# Neural-network predictions for possibly hypothetical materials (not simulated directly)

With ML-DFT-r2SCAN, we obtain for potassium in tungsten at 750 K a ΔG_seg at grain boundaries of -2.70 eV.

Calculations on migration of the As vacancy in Sn3As2O in No. 8 (path: the easiest) with ML-r2SCAN on a learned potential's paths yield a migration barrier Em of 0.74 eV.